Surrogate-model predictions

Compound, Theory, Remark, Result
Ru (10-10)/ZnSe (100) junction, ML-r²SCAN+rVV10, this method failed a lab check: work of separation, work per unit area to separate the interface into two free surfaces 2.24 J m⁻²
AlAs (110)/BaCl2 (100) junction, ML-r²SCAN+rVV10, -, work per unit area to separate the interface into two free surfaces 0.63 J m⁻²
Ni3Sn4 (001)/Ag (110) junction, ML-r²SCAN+rVV10, -, work per unit area to separate the interface into two free surfaces 1.78 J m⁻²
hexagonal Co (0001)/ErMg (110) junction, ML-r²SCAN+rVV10, -, work per unit area to separate the interface into two free surfaces 3.34 J m⁻²
Ti3AlC (100)/NiSb2 (101) junction, ML-r²SCAN+rVV10, -, work per unit area to separate the interface into two free surfaces 2.24 J m⁻²
C49-type TiSi2 (111)–Au (001) interface, ML-r²SCAN+rVV10, "this method has passed no lab check, and failed one on pairs that react", reversible work per unit area to separate the interface into two free surfaces 2.25 J m⁻²
fcc Co (100)/Cu2HgGeS4 (001) junction, ML-r²SCAN+rVV10, this method failed a lab check: work of separation, work per unit area to separate the interface into two free surfaces 2.33 J m⁻²
P6/mmm HfB2(0001) on Pnma YScO3(110), ML-r²SCAN+rVV10, this method failed a lab check: work of separation, work per unit area to separate the interface into two free surfaces 2.42 J m⁻²
Cs (110)/Mg (10-11) junction, ML-r²SCAN+rVV10, -, work per unit area to separate the interface into two free surfaces 0.5 J m⁻²
InSe (0001) (P6_3/mmc)/SrZn2P2 (0001) junction, ML-r²SCAN+rVV10, -, work per unit area to separate the interface into two free surfaces 0.48 J m⁻²
Cu3Ge (001)/TmMg (100) junction, ML-r²SCAN+rVV10, -, work per unit area to separate the interface into two free surfaces 2.88 J m⁻²
Pnma ZrGe(010) on Fm-3m ScB12(110), ML-r²SCAN+rVV10, -, work per unit area to separate the interface into two free surfaces 3.29 J m⁻²
R-3m B13C2(0001) on Fm-3m Pt(110), ML-r²SCAN+rVV10, -, work per unit area to separate the interface into two free surfaces 4.54 J m⁻²
SiTe2 (0001)/RbCl (110) junction, ML-r²SCAN+rVV10, this method failed a lab check: work of separation, work per unit area to separate the interface into two free surfaces 0.21 J m⁻²
Bi2O3 (10-1)/Au2O3 (110) junction, ML-r²SCAN+rVV10, -, work per unit area to separate the interface into two free surfaces 1.31 J m⁻²
BaPd (010)/PbCl2 (100) junction, ML-r²SCAN+rVV10, this method failed a lab check: work of separation, work per unit area to separate the interface into two free surfaces 0.85 J m⁻²
Fddd TiSi2(111) on P4/mmm PdHg(101), ML-r²SCAN+rVV10, -, work per unit area to separate the interface into two free surfaces 2.09 J m⁻²
Nb3Al2C (100)/cubic TaN (100) junction, ML-r²SCAN+rVV10, -, work per unit area to separate the interface into two free surfaces 3.82 J m⁻²
CaZrO3 (010)/Cu3TaSe4 (100) junction, ML-r²SCAN+rVV10, -, work per unit area to separate the interface into two free surfaces 1.03 J m⁻²
R-3c Ni3C(01-12) on P-3m1 BaMg2Bi2(10-11), ML-r²SCAN+rVV10, this method failed a lab check: work of separation, work per unit area to separate the interface into two free surfaces 2.18 J m⁻²
PtGe (011)/IrGe (011) junction, ML-r²SCAN+rVV10, -, work per unit area to separate the interface into two free surfaces 3.13 J m⁻²
Im-3m Mo(110) on Cmc21 Rb2Se3(010), ML-r²SCAN+rVV10, this method failed a lab check: work of separation, work per unit area to separate the interface into two free surfaces 2.17 J m⁻²
Pnma PdSi(111) on Pnnm Pd2B(010), ML-r²SCAN+rVV10, -, work per unit area to separate the interface into two free surfaces 2.56 J m⁻²
TiAl-terminated Ti3AlC (001)–RuAl (110) interface, ML-r²SCAN+rVV10, "this method has passed no lab check, and failed one on pairs that react", reversible work per unit area to separate the interface into two free surfaces 3.93 J m⁻²